Estimates for ideal, clean interfaces

Mo-terminated Mo3Si (110)–Na (110) interface / ML-estimated r2SCAN+rVV10 (remark: this method has passed no lab check, and failed one on pairs that react) / reversible work per unit area to separate the interface into two free surfaces 1.4 J m-2
P6/mmm SrPd5(10-10) on P42/mnm RuO2(100) / ML-estimated r2SCAN+rVV10 / work per unit area to separate the interface into two free surfaces 2.4 J m-2